Neural-network predictions for materials that may not exist.

Within an ML model of a dielectric-dependent hybrid + SOC, LaSc0.75Y0.25O3/BiSc0.25In0.75O3 on AgTaO3(001) (remark: this method failed a lab check) is found to have a valence band offset ΔE_v (positive if lower in BiSc0.25In0.75O3) of -0.91 eV.
Within an ML model of a dielectric-dependent hybrid + SOC, the KSbO3–La0.5Y0.5Sc0.5Lu0.5O3 heterointerface (substrate: Ba0.5Pb0.5Hf0.25Sn0.75O3(001)) (remark: this method failed a lab check) is found to have a conduction band offset ΔE_c (positive if lower in KSbO3) of 3.95 eV.
V_{Ba} migration in Ba2Sr2Bi2O (I4/mmm) (ion charge: 2, path: the easiest) was studied in ML-HSE06 on a learned potential's paths, where its migration barrier E_m equals 1.06 eV.
Pa-3 ZnSe2(100) on P-3m1 Nd2O2Se(01-11) was studied in ML-r²SCAN+rVV10 with HSE06 band edges (remark: 4f levels left out), where its valence band offset ΔE_v (positive if lower in Nd2O2Se) equals 0.31 eV.
GdTi6Ga4 (P1) was studied in ML-r²SCAN, where its ω_p equals 1.66 eV.
Within ML-r²SCAN+rVV10, ZnScAlS4 (I-4) (at 300 K) is found to have a lattice thermal conductivity κ_pure of isotopically pure material of 4.6 W m⁻¹ K⁻¹.
Zn21In18GePt3W2 (Pmmn) was studied in ML-r²SCAN, where its bulk modulus B equals 82 GPa.
Within ML-HSE06 + SOC, the Ge–In0.125Al0.3125Ga0.5625As0.875Sb0.125 heterointerface (substrate: GaAs0.8125P0.1875(001)) (remark: this method failed a lab check) is found to have a valence band offset ΔE_v (positive if lower in In0.125Al0.3125Ga0.5625As0.875Sb0.125) of 0.48 eV.
Within ML-r²SCAN, SRuF6 (I-4) is found to have a bulk modulus B of 14.5 GPa.
Within ML-r²SCAN+rVV10 with HSE06 band edges, Ti (10-10) [P63/mmc] on MoTe2 (0001) [P63/mmc] (remark: this method failed a lab check) is found to have an n-SBH of 0.46 eV.
Within ML-r²SCAN, Ba2MgAu3Al4 (P-4m2) is found to have an ω_p of 4.19 eV.
Within ML-HSE, a substitutional nitrogen impurity at the oxygen site (N_{O}) in α-B6O (remark: further charges may be stable) is found to have a (0/−1) defect level above the top of the valence band of 1.31 eV.